Machine-learning estimates (not calculations):

Compound & Method & Remark & Φ_m,eff [eV] \\
\hline
NbCo electrode on HfSiO₄ & ML-r2SCAN & a learned potential made the glass; this method failed a lab check & 4.11 \\
FeMg electrode on ZrO₂ & ML-r2SCAN & a learned potential made the glass; this method failed a lab check & 3.52 \\